Estimates from a network trained on simulations for materials that may not exist (not calculations)

FN3 [R-3m, #166] by ML-r2SCANh => predicted E_gap 6.59 eV